Surrogate-model predictions

| Crystal | Method | Remark | Work of separation W_sep [J/m²] |
|---|---|---|---|
| Im3̄m Li(100) on an I4/m Nb₅Se₄(100) substrate | estimated r²SCAN+rVV10 | - | 1.11 |
| Cmc21 Bi2GeO5(110) on Pm-3m TlBr(100) | estimated r²SCAN+rVV10 | - | 0.45 |
| Fm3̄m Ag(100) on a P6₃/mmc TlInS₂(0001) substrate | estimated r²SCAN+rVV10 | this method failed a lab check: work of separation | 0.59 |
| P6₃/mmc Co(0001) on an Immm CsS(010) substrate | estimated r²SCAN+rVV10 | this method failed a lab check: work of separation | 1.02 |
| R3̄m PdCoO₂(011̄2) on a C2/c Bi₂Se₃O₁₀(110) substrate | estimated r²SCAN+rVV10 | this method failed a lab check: work of separation | 0.69 |
| Cmce Ga(111) on Fdd2 PdF4(110) | estimated r²SCAN+rVV10 | this method failed a lab check: work of separation | 4.22 |
| Mg(0001)/La₂O₃(0001) interface | estimated r²SCAN+rVV10 | this method failed a lab check: a work of adhesion's change between two substrates | 0.63 |
| Cmcm Fe₃Al₂Si₄(010) on a P6₃/mmc Ho(101̄1) substrate | estimated r²SCAN+rVV10 | - | 3.31 |
| P4/mbm Ta₃B₂(111) on a P4₂/mnm IrO₂(101) substrate | estimated r²SCAN+rVV10 | - | 5.29 |
| Sn(100)/diamond-structured C(001) interface | estimated r²SCAN+rVV10 | this method failed its lab check | 1.9 |
| Fm-3m Th(100) on I4/mcm CuAl2(211) | estimated r²SCAN+rVV10 | - | 2.65 |
| P6̄2m Pt₂Ge(101̄0) on an I4₁/a CaWO₄(112) substrate | estimated r²SCAN+rVV10 | this method failed a lab check: work of separation | 0.72 |